Estimated by a model fitted to DFT

| Compound | Case | Theory | Result |
|---|---|---|---|
| 4H-SiC | scandium-fluorine pair (ScC–FC) | surrogate HSE06 hybrid DFT | binding energy of the complex for F(C)^+ + Sc(C)^0 -> (F(C)-Sc(C))^+ (energy cost of separating the pair) 2.02 eV |
| monoclinic HfO2 | copper-arsenic pair (Cu(i)–As(Hf)) | ML-HSE06 hybrid DFT | binding energy of the complex for Fermi level at the host's own trapped hole's level (energy cost of separating the pair) -0.37 eV |